Machine-learning estimates, not calculations

{"formula": "ZnSe", "sg": "F-43m", "case": "F migration by the vacancy mechanism, zinc-blende, on Se's site, paired with a vacancy of Se, charge +3", "xc": "ML-estimated r2SCAN", "activation energy for migration [eV]": 1.5}
{"formula": "monoclinic ZrO2", "case": "nearest-neighbor pair of a W_Zr substitution and B on the Zr site", "xc": "surrogate HSE06", "remark": "shallow levels aren't counted", "(+3/+2) level measured from the valence band maximum [eV]": 0.39}
{"formula": "m-HfO2", "case": "O at an interstitial site next to a single Li interstitial", "xc": "ML-HSE06", "energy released by the reaction Li_i(+1) + O_i(-2) → Li_i–O_i(-1) [eV]": 0.98}
{"formula": "c-In2O3", "case": "C_O substitutional defect with one Li atom in an interstitial position as its nearest neighbour", "xc": "ML-HSE06", "remark": "shallow levels aren't counted", "position of the +1/0 level above the VBM [eV]": 2.56}
{"formula": "BN", "sg": "F-43m", "case": "Cl on the N site paired with a N vacancy [-1], zinc-blende", "xc": "ML-predicted r2SCAN", "migration energy [eV]": 7.39}
{"formula": "bulk 2H-WSe2", "case": "single Ag atom replacing W and Nb at a site normally held by W side by side", "xc": "surrogate HSE06", "fixed-charge binding energy (q = -1) [eV]": 0.12}
{"formula": "2H-MoS2", "case": "nearest-neighbour pair of the Al-on-Mo substitution and the Mg_Mo substitutional defect", "xc": "ML-estimated HSE06", "remark": "shallow levels aren't counted", "-2/-3 transition level relative to the CBM (downward) [eV]": 0.33}
{"formula": "Al2O3", "case": "mobile interstitial C, q = 0, θ-phase", "xc": "ML-estimated r2SCAN", "energy barrier for diffusion (excluding formation) [eV]": 1.53}